| crystal | space group | functional | ionization energy [eV] |
|---|---|---|---|
| Al$_6$RbCsO$_4$N$_4$ (010) | C222 | ML-r2SCAN+rVV10 | 1.21 |